A fitted model's guesses for real and hypothetical materials (not first-principles results):

We ran ML-r2SCAN+rVV10 with HSE06 band edges on the Y2Ti2O7(110)/NaTmS2(10-14) heterointerface (remark: 4f levels left out) and found that its valence offset (film less substrate) is -2.1 eV.
We ran ML-r2SCAN with HSE06 band edges on WB2 on c-BN(001) (remark: this method failed a lab check) and found that its electron barrier is 2.7 eV.
When the Hf_C + C_Hf antisite pair in Hf6Zr2C (No. 166) (charge: 0) is calculated with ML-r²SCAN, the energy to exchange two nearby atoms is 4.8 eV.
We ran ML-r2SCAN+rVV10, quasi-harmonic to first order on Ag2ZnSiTe4 (Cc) and found that its mean linear thermal expansion at 300 K by r2SCAN is 8 10⁻⁶/K.